Rough figures, taken from calculations and perturbed at random

monoclinic HfO2 (P21/c), N on O's site next to interstitial H by approximate DFT-HSE06 -> (-2/0) defect level above the top of the valence band 4.6 eV